All results below come from a machine-learned surrogate that estimates what the named method would give; none is a calculation or measurement. Some random noise has been added.

Applied to an extra B atom between lattice sites at the interface between Cr3Si and Si(100) (remark: an idealized interface), surrogate r2SCAN gives the dopant segregation energy (best interface site relative to the semiconductor interior, negative if the interface is preferred) as -1.33 eV.
Estimated defect binding energy (pair and separate parts all uncharged, positive means bound) for an added Fe atom on top of the layer and an added Cl atom on top of the layer on neighbouring sites in 1L-MoS2 (surrogate HSE06): 3.83 eV.
The surrogate HSE06 data give the association energy (neutral defects, energy released on pairing) for the vacancy–selenium complex (V_In–Se_As) in CuAu-type In₀.₅Ga₀.₅As (an ordered alloy) as about 1.13 eV.
Within surrogate r2SCAN+rVV10, the relaxed adhesion energy (work per area to split the interface, minimized over which surface keeps the impurity) for the Sc(0001)/MgAl2O4(001) (spinel structure) junction incorporating a sheet density of 7.7e14 O atoms per cm² (remark: this method failed a lab check: a work of adhesion's change between two substrates) comes to 1.62 J m⁻².
With surrogate HSE06, the binding energy for neutral defects (isolated defects minus complex) for a vacancy of O next to interstitial Mo in HfO2 (Pca21) is 1.8 eV.
System: interstitial Na located at the SiGe(100)/Pd (fcc) boundary (remark: an idealized interface); functional: surrogate r2SCAN; segregation energy (dopant energy at the best interface site minus that inside the semiconductor): about -2.0 eV.
For Cu(111) deposited over O at a coverage of 0.56 ML on B-ended MgB2(10-14) (aluminium diboride structure) (remark: this method has passed no lab check, and failed one on pairs that react), the relaxed film-substrate work of separation expected from surrogate r2SCAN+rVV10 is about 0.9 J m⁻².
Property: impurity-modified work of separation; system: Ag(111) on Ru-ended RuSi(111) (caesium chloride structure) with 2/3 ML of F trapped beneath the film (remark: this method has passed no lab check, and failed one on pairs that react); surrogate r2SCAN+rVV10 value: about 1.42 J m⁻².
The entry for VSi2 on Ge(100) with substitutional Be on the Ge site at the interface (remark: an idealized interface) records the surrogate r2SCAN interface segregation energy as -0.4 eV.
With exchange and correlation described by surrogate r2SCAN, the interface segregation energy (lowest-energy interface site minus semiconductor bulk site) for an interface between Ti2Pd3 and Si(100) containing an interstitial Na atom (remark: an idealized interface) is -1.07 eV.
According to surrogate r2SCAN, the dopant segregation energy (positive if the dopant prefers the semiconductor interior to every interface site) for Si on the Ge sublattice at the junction of Os (hcp) and Ge(111) (remark: an idealized interface) equals -0.32 eV.
